Surrogate-model predictions

* Im-3m Ir3Ge7(100) on Pm-3m VRh3(100): ML-predicted r2SCAN+rVV10 work of separation per unit area 3.86 J/m2
* VIr₃ (100)/LaRu₂ (111) interface: ML-predicted r2SCAN+rVV10 work of separation per unit area 3.65 J/m2
* Ag (100)/cubic ZnS (100) interface: ML-predicted r2SCAN+rVV10 (remark: this method failed a lab check: work of separation) work of separation per unit area 0.93 J/m2
* P6422 TaSi2(10-10) on I-42d CdGeAs2(110): ML-predicted r2SCAN+rVV10 (remark: this method failed a lab check: work of separation) work of separation per unit area 1.95 J/m2
* Immm Sr2PdO3(001) on I4/mmm Bi2O2Se(103): ML-predicted r2SCAN+rVV10 work of separation per unit area 0.64 J/m2
* Ca (110)/In (110) interface: ML-predicted r2SCAN+rVV10 work of separation per unit area 1.8 J/m2
* Bi₄Se₃ (0001)/Bi₂Ir₂O₇ (100) interface: ML-predicted r2SCAN+rVV10 work of separation per unit area 0.6 J/m2
* BaNb₄O₆ (001)/MoB (001) interface: ML-predicted r2SCAN+rVV10 work of separation per unit area 1.62 J/m2
* Ti₂C (100)/CdZnTe₂ (100) [zincblende (110)] interface: ML-predicted r2SCAN+rVV10 (remark: this method failed a lab check: work of separation) work of separation per unit area 1.37 J/m2
* F-43m GaN(100) on Fm-3m KCl(100): ML-predicted r2SCAN+rVV10 work of separation per unit area 1.07 J/m2
* β-Co (110)/TiAl₃ (112) interface: ML-predicted r2SCAN+rVV10 work of separation per unit area 4.34 J/m2
* Rh₂S₃ (010)/polar orthorhombic ZrO₂ (100) interface: ML-predicted r2SCAN+rVV10 work of separation per unit area 0.56 J/m2
* VB (010)/Ni (111) interface: ML-predicted r2SCAN+rVV10 work of separation per unit area 6.13 J/m2
* VNi₃ (101)/cubic PbTiO₃ (110) interface: ML-predicted r2SCAN+rVV10 (remark: this method failed a lab check: work of separation) work of separation per unit area 2.99 J/m2
* P213 RhSi(110) on R-3c AlF3(10-14): ML-predicted r2SCAN+rVV10 (remark: this method failed a lab check: work of separation) work of separation per unit area 0.52 J/m2
* SrPd₅ (0001)/SrPd₂ (111) interface: ML-predicted r2SCAN+rVV10 work of separation per unit area 2.85 J/m2
* Fm-3m ThSe(100) on Cmcm ZrSi(010): ML-predicted r2SCAN+rVV10 work of separation per unit area 1.61 J/m2
* Ce (001)/SrSnO₃ (001) interface: ML-predicted r2SCAN+rVV10 (remark: this method failed a lab check: a work of adhesion's change between two substrates) interface separation energy 3.69 J/m2
* Fm-3m Co2MnGa(111) on Fm-3m Cu(111): ML-predicted r2SCAN+rVV10 work of separation per unit area 3.65 J/m2
* KSmS₂ (101̄4)/Sb₂Se₃ (101) interface: ML-predicted r2SCAN+rVV10 work of separation per unit area 0.36 J/m2
* ZrMo₂ (110)/FePt (100) interface: ML-predicted r2SCAN+rVV10 work of separation per unit area 5.39 J/m2
* Ni (100)/ZrSi₂ (010) interface: ML-predicted r2SCAN+rVV10 work of separation per unit area 5.02 J/m2
* AlB₂ (101̄1)/NbAs₂ (201̄) interface: ML-predicted r2SCAN+rVV10 work of separation per unit area 1.97 J/m2
* TiRe (111)/Mo₂N (100) interface: ML-predicted r2SCAN+rVV10 work of separation per unit area 4.38 J/m2
* YCo₅ (0001)/ZrIr₃ (111) interface: ML-predicted r2SCAN+rVV10 work of separation per unit area 4.59 J/m2
* BaZnOS (010)/KN₃ (001) interface: ML-predicted r2SCAN+rVV10 work of separation per unit area 0.53 J/m2
* TiAl (101)/graphite-structured C (0001) interface: ML-predicted r2SCAN+rVV10 (remark: this method failed its lab check) interface separation energy 0.51 J/m2
* Nb₅Se₄ (100)/Cr₃C (001) interface: ML-predicted r2SCAN+rVV10 work of separation per unit area 2.17 J/m2
* TbN (100)/CaAgP (101̄0) interface: ML-predicted r2SCAN+rVV10 work of separation per unit area 1.28 J/m2
* Nb (110)/MoSi₂ (001) interface: ML-predicted r2SCAN+rVV10 work of separation per unit area 4.49 J/m2
* NbRu (110)/ScPd₃ (100) interface: ML-predicted r2SCAN+rVV10 work of separation per unit area 4.1 J/m2
* YCu₅ (101̄0)/Ba₃Nb₂O₈ (0001) interface: ML-predicted r2SCAN+rVV10 (remark: this method failed a lab check: work of separation) work of separation per unit area 0.95 J/m2